Crystal  Symmetry  Theory  Predicted VBM–CBM gap [eV]
KLaSi  Pnma  ML-r2SCAN  0.6
VNi8Sn7  Pm-3m, cubic  ML-r2SCAN  0.0
W3BS8  Pmc21, orthorhombic  ML-r2SCAN+rVV10  1.1
Sr3O  P63/mcm, hexagonal  ML-r2SCAN  0.0